Machine-learning estimates for real and hypothetical materials (not first-principles results).

Crystal, Symmetry, Functional, Distance to the next valence band [eV]
TlZnAsO4, "P21, #4", ML-r2SCAN+rVV10, 0.001
Ba2LuF7, P21, ML-r2SCAN+rVV10, 0.000
Cs2KInF6, "Fm-3m, #225", ML-r²SCAN, 0.000
Lu3YO6, "Cmc21, #36", ML-r²SCAN, 0.085
ScCo3Se6, "C2/m, #12", ML-r2SCAN+U, 0.084
Na2ZrSe3, "P21/m, #11", ML-r2SCAN+rVV10, 0.018
Lu3SbO3, "C2/m, #12", ML-r²SCAN, 0.144
SrP2F10, "Cc, #9", ML-r2SCAN+rVV10, 0.007
lead diselenide (PbSe2), "Pa-3, #205", ML-r2SCAN+rVV10, 0.153
IrAsS, P213, ML-r²SCAN, 0.009
MnS3O8, "Ia-3, #206", ML-r²SCAN, 0.000
C17H14P2O4, P-1, ML-r2SCAN+rVV10, 0.023
C12H18Cd3N12Se2S4, "P-1, #2", ML-r2SCAN+rVV10, 0.016
BaSn2F10, "C2/c, #15", ML-r²SCAN, 0.001
Fr8Br3Cl3O, I41/amd, ML-r2SCAN+rVV10, 0.000
GaSb3Te6, "P21/m, #11", ML-r2SCAN+rVV10, 0.105
Ca10(PO4)6Te, "P-3, #147", ML-r²SCAN, 0.008
RbScTe2, "R-3m, #166", ML-r2SCAN+rVV10, 0.000
Ca2In5As5, "Cc, #9", ML-r2SCAN+rVV10, 0.214
BaLi2Pa2PbO8, "P1, #1", ML-r2SCAN+rVV10, 0.479
Se28H12F4Sb4O2S2, P-1, ML-r2SCAN+rVV10, 0.037
LSO (Lu2SiO5), "C2/c, #15", ML-r²SCAN, 0.009
SrY6Te6P2O27, "P63/mcm, #193", ML-r²SCAN, 0.002
LiSr2AgSe2, "P42/mnm, #136", ML-r²SCAN, 0.528
C17H11BO11, "P-1, #2", ML-r2SCAN+rVV10, 0.039
KZn4AsP2, "R-3m, #166", ML-r²SCAN, 0.000
Na3Th2P3H6Se12, "R3m, #160", ML-r2SCAN+rVV10, 0.014
Fr4Tl4Pd2I7Br5, "P-1, #2", ML-r2SCAN+rVV10, 0.158
Sr2PtO4, "Pbam, #55", ML-r²SCAN, 0.152
Y3Al5ZrO14, "P321, #150", ML-r²SCAN, 0.003
C18H15LiN4O4, "P-1, #2", ML-r2SCAN+rVV10, 0.037
Mg3Ce2ThAs6, "C2/m, #12", ML-r2SCAN+rVV10, 0.004